Properties predicted by machine learning (not first-principles results).

ML-DFT-r2SCAN predicts that Ti4Ge2SiN (P-3m1) has a R at λ = 550 nm of 51.0 %.
ML-r2SCAN+rVV10 predicts that Sc3Se4 (I4132) has a R at λ = 550 nm of 28.2 %.
ML-DFT-r2SCAN gives Y5ScRh6 (Cmmm) a R at λ = 550 nm of 43.1 %.
ML-DFT-r2SCAN predicts that Li9Ca4Mn8Al2Si16 (Pmn21) has a R at λ = 550 nm of 44.1 %.
ML-DFT-r2SCAN predicts that SmRhGa2 (Cmcm) has a R at λ = 550 nm of 50.6 %.
ML-DFT-r2SCAN predicts that Ca3HfTi2Al3 (P-1) has a R at λ = 550 nm of 53.5 %.
ML-DFT-r2SCAN predicts that Ca2CuAuGe2 (P-6m2) has a R at λ = 550 nm of 55.9 %.
ML-DFT-r2SCAN gives LaAg3Ga2 (Cmmm) a R at λ = 550 nm of 58.6 %.
ML-DFT-r2SCAN gives SrLaV2Sn (I-4m2) a R at λ = 550 nm of 49.4 %.
ML-r2SCAN+rVV10 gives Cd2Ge8As3P (C2/m) a R at λ = 550 nm of 41.6 %.
ML-DFT-r2SCAN predicts that Cu6Ge3Bi3Se8S4 (P-3m1) has a R at λ = 550 nm of 37.1 %.
ML-DFT-r2SCAN gives VMo2Si3 (Cmmm) a R at λ = 550 nm of 48.8 %.